Crystal  Method  Shortest distance across [Å]
Pm-3n Nb3Ge(110) on P63/mmc BaNiO3(10-10)  ML-r²SCAN+rVV10  1.88